Surrogate-model predictions for known or invented materials (not first-principles results)

crystal & space group & theory & D(EF) [per eV per atom] \\
\hline
Zr4FeTe3C2 & P21/m & ML-DFT-r2SCAN & 0.245 \\
Co5Ge2Se7 & C2 & ML-DFT-r2SCAN & 0.110 \\